Values estimated by a neural network for real and hypothetical materials.

With ML-hybrid DFT (HSE06), we obtain for a Li substitutional on Zn (Li$_{\mathrm{Zn}}$) in zinc metaphosphate (ZnP$_{2}$O$_{6}$) (space group C2/c, #15) (remark: further charges may be stable) a transition level above valence band (0/-1) of 0.76 eV.
Calculations on a H interstitial defect (H$_{\mathrm{i}}$) in Mo$_{5}$Bi$_{14}$O$_{36}$ (space group C2, #5) with ML-r2SCAN with HSE06 band edges (remark: further charges may be stable) yield a transition level above valence band (0/-1) of 3.22 eV.
With ML-DD-RSH-CAM, we obtain for a S-site vacancy (V$_{\mathrm{S}}$) in tin disulfide (SnS$_{2}$) (space group I-42d, #122) (remark: further charges may be stable) a transition level above valence band (0/-1) of 2.85 eV.
Calculations on a N-site vacancy (V$_{\mathrm{N}}$) in YLa$_{4}$N$_{5}$ (space group I4, #79) with ML-DD-RSH-CAM (remark: further charges may be stable) yield a transition level above valence band (0/-1) of 1.74 eV.
With ML-r2SCAN with HSE06 band edges, we obtain for Al on Zn's site in Zn5Se4S (space group R3m) (remark: further charges may be stable) a transition level above valence band (0/-1) of 2.69 eV.
Calculations on a N substitutional on O (N$_{\mathrm{O}}$) in Ti$_{3}$Ba$_{4}$O$_{10}$ (space group Fmm2, #42) with ML-r2SCAN with HSE06 band edges (remark: further charges may be stable) yield a transition level above valence band (0/-1) of 1.75 eV.
With ML-r2SCAN with HSE06 band edges, we obtain for Br on Se's site in Ag3AuSe2 (space group I4132) (remark: further charges may be stable) a transition level above valence band (0/-1) of 1.03 eV.
Calculations on a Li substitutional on Sr (Li$_{\mathrm{Sr}}$) in Be$_{2}$SrSi$_{2}$O$_{7}$ (space group Pmn2$_{1}$, #31) with ML-DD-RSH-CAM (remark: further charges may be stable) yield a transition level above valence band (0/-1) of 2.52 eV.
Calculations on C on As's site in Ta4Co5As5 (space group I-4) with ML-r2SCAN with HSE06 band edges (remark: further charges may be stable) yield a transition level above valence band (0/-1) of 1.14 eV.
Calculations on W on Ta's site in LuTaO4 (space group P2/c) with ML-r2SCAN with HSE06 band edges (remark: further charges may be stable) yield a transition level above valence band (0/-1) of 4.61 eV.
With ML-r2SCAN+rVV10 with HSE06 band edges, we obtain for a Ge-site vacancy (V$_{\mathrm{Ge}}$) in Ag$_{2}$Tl$_{4}$MgGeTe$_{2}$S$_{5}$ (space group P1, #1) (remark: further charges may be stable) a transition level above valence band (0/-1) of 0.66 eV.
With ML-DD-RSH-CAM, we obtain for a S-site vacancy (V$_{\mathrm{S}}$) in AgBaLiGeS$_{4}$ (space group I-4, #82) (remark: further charges may be stable) a transition level above valence band (0/-1) of 2.63 eV.
Calculations on a Li substitutional on Cd (Li$_{\mathrm{Cd}}$) in ordered CdSn$_{0.5}$Si$_{0.5}$As$_{2}$ (space group I-4, #82) with ML-r2SCAN+rVV10 with HSE06 band edges (remark: further charges may be stable) yield a transition level above valence band (0/-1) of 0.02 eV.
With ML-DD-RSH-CAM, we obtain for a Mg substitutional on In (Mg$_{\mathrm{In}}$) in ordered In$_{0.5}$Ga$_{0.5}$As (space group P-4m2, #115) (remark: further charges may be stable) a transition level above valence band (0/-1) of 0.00 eV.
With ML-r2SCAN with HSE06 band edges, we obtain for S on the In site (S$_{\mathrm{In}}$) in ordered In$_{2}$Se$_{0.375}$S$_{2.625}$ (space group Cc, #9) (remark: further charges may be stable) a transition level above valence band (0/-1) of 0.95 eV.
Calculations on S on Li's site in Li2HgS2 (space group I4/mmm) with ML-r2SCAN with HSE06 band edges (remark: further charges may be stable) yield a transition level above valence band (0/-1) of 1.53 eV.
With ML-r2SCAN with HSE06 band edges, we obtain for a N substitutional on O (N$_{\mathrm{O}}$) in Cd$_{5}$OS$_{4}$ (space group I-4m2, #119) (remark: further charges may be stable) a transition level above valence band (0/-1) of 1.52 eV.
With ML-r2SCAN+rVV10 with HSE06 band edges, we obtain for interstitial S (S$_{\mathrm{i}}$) in Ba$_{2}$OS (space group P4/nmm, #129) (remark: further charges may be stable) a transition level above valence band (0/-1) of 2.36 eV.
With ML-r2SCAN+rVV10 with HSE06 band edges, we obtain for a Bi-site vacancy (V$_{\mathrm{Bi}}$) in Bi$_{2}$TeSe$_{2}$ (space group R3m, #160) (remark: further charges may be stable) a transition level above valence band (0/-1) of 0.19 eV.
Calculations on Li on Zn's site in CdZnO2 (space group Pna21) with ML-DD-RSH-CAM (remark: further charges may be stable) yield a transition level above valence band (0/-1) of 1.03 eV.
Calculations on a Ti substitutional on Ta (Ti$_{\mathrm{Ta}}$) in TaCoSr$_{2}$O$_{6}$ (space group Fm-3m, #225) with ML-r2SCAN with HSE06 band edges (remark: further charges may be stable) yield a transition level above valence band (0/-1) of 0.76 eV.
With ML-r2SCAN with HSE06 band edges, we obtain for a Co substitutional on Ga (Co$_{\mathrm{Ga}}$) in Ga$_{6}$Sr$_{5}$O$_{14}$ (space group P2$_{1}$/c, #14) (remark: further charges may be stable) a transition level above valence band (0/-1) of 3.30 eV.
With ML-hybrid DFT (HSE06), we obtain for interstitial Ta (Ta$_{\mathrm{i}}$) in Ta$_{2}$Te$_{7}$P$_{4}$O$_{7}$ (space group P2$_{1}$, #4) (remark: further charges may be stable) a transition level above valence band (0/-1) of 0.97 eV.
With ML-hybrid DFT (HSE06), we obtain for an Ir-site vacancy (V$_{\mathrm{Ir}}$) in GaIrTe (space group Pbca, #61) (remark: further charges may be stable) a transition level above valence band (0/-1) of 0.51 eV.
With ML-r2SCAN with HSE06 band edges, we obtain for Sn on P's site in MnP4 (space group P21/c) (remark: further charges may be stable) a transition level above valence band (0/-1) of 0.35 eV.
Calculations on a vanadium substitutional on Ir in iridium(III) sulfide (Ir$_{2}$S$_{3}$) (space group Pbcn, #60) with ML-hybrid DFT (HSE06) (remark: further charges may be stable) yield a transition level above valence band (0/-1) of 0.87 eV.
Calculations on O-site I (IO) in rhombohedral strontium indium rhodium oxide Sr3InRhO6 (space group R-3c, no. 167) with ML-hybrid DFT (HSE06) (remark: further charges may be stable) yield a transition level above valence band (0/-1) of 2.93 eV.
Calculations on a Li substitutional on Cd (Li$_{\mathrm{Cd}}$) in Cd$_{3}$Se$_{2}$S (space group Cc, #9) with ML-hybrid DFT (HSE06) (remark: further charges may be stable) yield a transition level above valence band (0/-1) of 0.07 eV.
With ML-r2SCAN with HSE06 band edges, we obtain for an O-site vacancy (V$_{\mathrm{O}}$) in Mg$_{18}$Pb$_{11}$O$_{40}$ (space group C2/m, #12) (remark: further charges may be stable) a transition level above valence band (0/-1) of 2.42 eV.
Calculations on a Pd substitutional on O (Pd$_{\mathrm{O}}$) in ferric oxide (Fe$_{2}$O$_{3}$) (space group R-3c, #167) with ML-r2SCAN with HSE06 band edges (remark: further charges may be stable) yield a transition level above valence band (0/-1) of 2.42 eV.
With ML-DD-RSH-CAM, we obtain for a Ge substitutional on In (Ge$_{\mathrm{In}}$) in InBiBa$_{2}$Se$_{5}$ (space group Cmc2$_{1}$, #36) (remark: further charges may be stable) a transition level above valence band (0/-1) of 1.57 eV.
With ML-r2SCAN with HSE06 band edges, we obtain for In on the Si site (In$_{\mathrm{Si}}$) in InAgSiS$_{4}$ (space group I-4, #82) (remark: further charges may be stable) a transition level above valence band (0/-1) of 0.65 eV.